Cu<sub>5</sub>Zr<sub>3</sub>Ge<sub>5</sub>As<sub>2</sub> in No. 174, (11-22) facet / ML-RPBE / *OH adsorption energy ΔE from RPBE: -1.09 eV
Ta<sub>17</sub>TiC<sub>9</sub> in No. 160, (10-11) facet / an ML model of the study of adsorption in HSE06 (starting from r2SCAN's structures) / adsorption energy E<sub>ads</sub> of H<sub>2</sub>O calculated with the HSE06 hybrid functional: -1.27 eV
NaCaMn2B8 in P4/n, (001) surface / an ML model of the study of adsorption in HSE06+D4 (starting from r2SCAN+rVV10's structures) / HSE06+D4 adsorption energy of hydrogen: -0.94 eV
InPt<sub>2</sub>La<sub>2</sub> in No. 127, (201) facet / ML-DFT-r2SCAN / adsorption energy of OH calculated with the r²SCAN functional: -1.70 eV
SrMg<sub>3</sub>O<sub>4</sub> in No. 65, (021) facet / ML-RPBE / ΔE_N (RPBE): 2.37 eV
RaBi2Ta2O9 in Cmc21, (110) surface / an ML model of the study of adsorption in HSE06 (starting from r2SCAN's structures) / HSE06 ΔE<sub>ads</sub>(H): 0.66 eV
Al<sub>5</sub>Rh<sub>4</sub>Co in No. 123, (102) facet / ML-RPBE / ΔE_O (RPBE): -0.56 eV
CdAg<sub>2</sub>SiTe<sub>3</sub>Se in No. 8, (100) facet / an ML model of the study of adsorption in HSE06 (starting from r2SCAN+rVV10's structures) / adsorption energy E<sub>ads</sub> of CO calculated with the HSE06 hybrid functional: -0.18 eV
Pt<sub>4</sub>DyAs<sub>3</sub> in No. 123, (112) facet / ML-DFT-r2SCAN / r²SCAN adsorption energy of N: 0.81 eV
LiPd3Si2 in P21/m, (010) surface / ML-DFT-r2SCAN / adsorption energy of CO calculated with the r²SCAN functional: -0.97 eV
GeC in F-43m, (110) surface / ML-RPBE / ΔE_C (RPBE): 2.61 eV
FeTiSb in No. 62, (010) facet / ML-RPBE / ΔE_H (RPBE): -0.74 eV
RhCuFe in No. 166, (20-25) facet / ML-DFT-r2SCAN / r²SCAN adsorption energy of H: -0.59 eV
AuZnRbTe<sub>2</sub> in No. 67, (010) facet / an ML model of the study of adsorption in HSE06 (starting from r2SCAN+rVV10's structures) / adsorption energy E<sub>ads</sub> of CO calculated with the HSE06 hybrid functional: -0.08 eV
RhVP in No. 189, (11-21) facet / ML-RPBE / *CO adsorption energy ΔE from RPBE: -1.64 eV
CuPtBa<sub>2</sub> in No. 38, (001) facet / ML-DFT-r2SCAN / r²SCAN adsorption energy of F: -2.78 eV
IrSn<sub>12</sub>Mg<sub>3</sub>Y<sub>19</sub> in No. 164, (10-10) facet / ML-RPBE / ΔE_Cl (RPBE): -2.72 eV
ReRbO<sub>4</sub> in No. 88, (101) facet / an ML model of the study of adsorption in HSE06+D4 (starting from r2SCAN's structures) / E<sub>ads</sub> of CO (HSE06+D4): -0.30 eV
AlGa<sub>2</sub>P<sub>3</sub> in No. 31, (120) facet / ML-DFT-r2SCAN / r²SCAN adsorption energy of O: 0.23 eV
Sn<sub>3</sub>HfO<sub>8</sub> in No. 15, (110) facet / ML-RPBE / ΔE_O (RPBE): 3.06 eV
HfTiRuRh in P4mm, (001) surface / ML-RPBE / ΔE_H (RPBE): -0.55 eV
GeCSe in No. 12, (100) facet / ML-BEEF-vdW, on RPBE's structures / BEEF-vdW fluorine adsorption energy E<sub>ads</sub>: 0.35 eV
MoTa<sub>2</sub>N in No. 14, (011) facet / ML-RPBE / *OH adsorption energy ΔE from RPBE: -1.76 eV
AlZr<sub>3</sub>C<sub>2</sub> in No. 15, (100) facet / ML-RPBE / *CO adsorption energy ΔE from RPBE: -2.16 eV